Estimates, from a fitted model

Columns: ML-estimated atomic volume Ω [Å³]; ML-estimated point of fusion [kelvin]; ML-estimated modulus of rigidity [gigapascals]; ML-estimated highest phonon frequency [cm-1]; ML-estimated formation enthalpy per atom [eV/atom]
Cu₇Lu₄Ge₆ is 16.38, 1500, 56, 261, -0.55
CdYKSe₃ is 28.4, 1300, 16.7, 219, -1.54
PbZnAsO₉P₂ is 12.67, 1100, 36.4, 1159, -2.04
Ba₅TeH₆S₃O₂ is 21.5, 1100, 18.2, 2034, -1.63
NaK₅Te₄Cl₂O₁₂ [P4/mnc] is 18.20, 1000, 16.8, 768, -1.65
V₉H₅F₆IO is 11.04, 1300, 41.9, 1150, -1.57
NaBH₂F₂ is 10.77, 540, 11.3, 2433, -1.75
AgCeS₂ is 22.6, 1700, 27.4, 251, -1.61